Surrogate-model predictions for possibly hypothetical materials (not simulated directly)

Within ML-r²SCAN+rVV10, BiSb3Te10 in P-6m2, No. 187 is found to have a C33 of 35 GPa.
Mg15Te4S11 in P3m1, No. 156 was studied in ML-DD-r²SCANH with spin-orbit coupling, where its DD-r²SCANH direct–fundamental gap difference E_g,dir − E_g equals 0.099 eV.